Estimates for ideal, clean interfaces

niobium disilicide (0001) [P6222]/PaIr3 (100) [Pm-3m] was studied in ML-estimated r²SCAN+rVV10, where its work of separation equals 5.05 J/m².
titanium trialuminide (112) [I4/mmm]/dicalcium silicate (010) [Pnma] was studied in ML-estimated r²SCAN+rVV10 (remark: this method failed a lab check: work of separation), where its work of separation equals 1.24 J/m².
sodium bromide (100) [Fm-3m]/RbLuSe2 (0001) [R-3m] was studied in ML-estimated r²SCAN+rVV10, where its work of separation equals 0.19 J/m².
Pm-3m NiAl(110) on I4/mmm Sr4P2O(101) was studied in ML-estimated r²SCAN+rVV10 (remark: this method failed a lab check: work of separation), where its work of separation equals 1.23 J/m².
Within ML-estimated r²SCAN+rVV10, silver (111) [Fm-3m]/titanium disilicide (021) [Cmcm] is found to have a work of separation of 2.01 J/m².
Within ML-estimated r²SCAN+rVV10, AlInP2 (112) [P-4m2] [zincblende (110)]/NaScO2 (0001) [R-3m] is found to have a work of separation of 0.51 J/m².
niobium (111) [Im-3m]/Pt2Si3 (10-10) [P63/mmc] was studied in ML-estimated r²SCAN+rVV10, where its work of separation equals 4.41 J/m².
Within ML-estimated r²SCAN+rVV10, C2/m Ni3Sn4(001) on Pm-3m NbIr3(100) is found to have a work of separation of 3.9 J/m².
Within ML-estimated r²SCAN+rVV10, BaMoO3 (100) [Pm-3m]/nickel oxide (100) [Fm-3m] (remark: this method failed a lab check: work of separation) is found to have a work of separation of 2.66 J/m².
Within ML-estimated r²SCAN+rVV10, lead titanate (100) [P4mm]/cadmium bromide (0001) [P63mc] is found to have a work of separation of 0.33 J/m².
Within ML-estimated r²SCAN+rVV10, Pm-3m ScRh3(100) on P-4m2 InGaP2(112) [zincblende (110)] (remark: this method failed a lab check: work of separation) is found to have a work of separation of 3.66 J/m².
Within ML-estimated r²SCAN+rVV10, TiTc (110) [Pm-3m]/cadmium selenide (10-10) [P63mc] (remark: this method failed a lab check: work of separation) is found to have a work of separation of 1.77 J/m².